Machine-learning estimates, not calculations

estimated r²SCAN run on Cu, V_Cu-mediated O_Cu diffusion finished: migration barrier = 0.64 eV
ML-HSE06 run on GaN, (Mn_Ga + Zr_Ga) complex finished: E_bind (positive if bound) for (Mn_Ga–Zr_Ga) (q = +2) from Mn_Ga (q = +1) + Zr_Ga (q = +1) = -0.23 eV
estimated HSE06 run on wurtzite BeO, (Sc_Be + K_i) complex finished: E_bind (positive if bound) for (Sc_Be–K_i) (q = -1) from Sc_Be (q = -1) + K_i (q = 0) = 2.08 eV
estimated HSE06 run on rhombohedral AlLaO3 (No. 167), (As_La + Sr_La) complex finished: E_bind (positive if bound) for (As_La–Sr_La) (q = -5) from As_La (q = -4) + Sr_La (q = -1) = -0.41 eV
ML-estimated HSE06 run on AlAs, (N_As + Cr_i) complex finished: E_bind (positive if bound) for (N_As–Cr_i) (q = +1) from N_As (q = 0) + Cr_i (q = +1) = 0.26 eV
ML-predicted HSE06 run on MgO, (Cd_Mg + Li_i) complex finished: E_bind (positive if bound) for (Cd_Mg–Li_i) (q = -1) from Cd_Mg (q = -1) + Li_i (q = +1) + e⁻ = 0.86 eV
ML-HSE06 run on TeZn, (Li_Zn + Si_Zn) complex finished: E_bind (positive if bound) for neutral defects = 1.41 eV
surrogate HSE06 run on alpha-Al2O3 (R-3c), Li on Al's site next to Li on Al's site (remark: shallow levels aren't counted) finished: (-3/-4) transition level above the valence band = 3.07 eV
estimated HSE06 run on monoclinic O2Zr (No. 14), (Nb_Zr + Se_O) complex (remark: shallow levels aren't counted) finished: (-1/-2) double acceptor level above the valence band = 5.21 eV
ML-HSE06 run on monoclinic HfO2 (P21/c), W on Hf's site next to interstitial Cu (remark: shallow levels aren't counted) finished: (-1/-2) double acceptor level above the valence band = 5.02 eV
ML-HSE06 run on rutile GeO2 (P42/mnm), B on Ge's site next to Ga on O's site finished: E_bind (positive if bound) for (B_Ge–Ga_O) (q = -2) from B_Ge (q = -1) + Ga_O (q = -1) = 0.39 eV
ML-predicted HSE06 run on hexagonal La2O3 (No. 164), (Ge_La + S_O) complex finished: E_bind (positive if bound) for neutral defects = 1.19 eV
ML-predicted HSE06 run on ordered Hf0.5Zr0.5O2 (No. 7), (Si_Hf + Co_i) complex, long-range-ordered alloy finished: E_bind (positive if bound) for E_F at the CBM = 0 eV
ML-predicted HSE06 run on CdTe, interstitial S diffusion, q = -2 finished: migration barrier = 1.1 eV
ML-estimated HSE06 run on zinc-blende AsB, (Li_B + Sr_B) complex finished: E_bind (positive if bound) for (Li_B–Sr_B) (q = +1) from Li_B (q = 0) + Sr_B (q = +1) = 1.35 eV
ML-predicted r²SCAN run on SeZn, interstitial W diffusion, q = +2 finished: migration barrier = 1.21 eV
estimated HSE06 run on h-BN (No. 194), (Li_i + Ni_i) complex (remark: shallow levels aren't counted) finished: (0/-1) acceptor level above the valence band = 4.01 eV
ML-predicted HSE06 run on cubic In2O3, (Ge_In + Cu_i) complex (remark: shallow levels aren't counted) finished: (+3/+2) triple donor level above the valence band = 1.11 eV
ML-predicted r²SCAN run on TiO2 (P42/mnm), Zn migration by the vacancy mechanism, rutile, on Ti's site, paired with a vacancy of Ti, charge -6 finished: migration barrier = 1.59 eV
estimated HSE06 run on alpha-SnO (P4/nmm), Ag on Sn's site next to interstitial Cl (remark: shallow levels aren't counted) finished: (+1/0) donor level above the valence band = 0.07 eV
surrogate HSE06 run on 2H-WS2 (P63/mmc), Ge on W's site next to interstitial W finished: E_bind (positive if bound) for neutral defects = 3.6 eV
estimated r²SCAN run on orthorhombic NiSi (No. 62), V_Si-mediated Zn_Si diffusion finished: migration barrier = 1.76 eV
surrogate HSE06 run on OZn, interstitial B diffusion, q = +1 finished: migration barrier = 1.16 eV
ML-predicted HSE06 run on cubic O3Y2 (No. 206), (Ca_Y + Mn_i) complex finished: E_bind (positive if bound) for (Ca_Y–Mn_i) (q = -2) from Ca_Y (q = -1) + Mn_i (q = -1) = -0.1 eV